ML-DFT-HSE06 predicts that K<sub>3</sub>MnAl<sub>2</sub>O<sub>6</sub>(OH)<sub>4</sub> (C2) has a predicted band gap E<sub>g</sub> of 2.0 eV.
an ML model of a dielectric-dependent hybrid + spin-orbit coupling predicts that Ba0.5Ca0.5ZrO3/SrSnO3 on LaScO3(001) (remark: this method failed a lab check) has a conduction band discontinuity ΔE<sub>c</sub> (positive if higher in SrSnO<sub>3</sub>) of -1.5 eV.
ML-DFT-r2SCAN predicts that Li<sub>3</sub>PAl (R3m) has a bulk modulus of 42 GPa.
ML-r²SCAN with HSE06 band edges gives Se-site F (F<sub>Se</sub>) in BiRuSe (P2<sub>1</sub>/c) (under the most favorable growth conditions for the defect) (remark: further charges may be stable) an E<sub>form</sub> (E<sub>F</sub> at midgap) of 2.3 eV.
ML-RPBE predicts that Cu<sub>29</sub>Be<sub>3</sub>Ga<sub>4</sub>(0 0 1) (Cm) has an adsorption energy of atomic nitrogen at the GGA-RPBE level of 0.7 eV.
ML-r²SCAN+rVV10 predicts that SiTaWBaO<sub>x</sub> glass (Si:Ta:W:Ba = 34:25:22:19) (remark: a learned potential made the glass) has a ΔE<sub>form</sub> of -2.9 eV/atom.
ML-DFT-r2SCAN gives MgSb<sub>3</sub>Se<sub>8</sub>S<sub>3</sub> (P4/mmm) a ρ(300 K) of 68 μΩ-cm.
ML-DFT-PBEsol predicts that Ta₈ZnB₁₀O (P2/m) has a shear modulus of 186 GPa.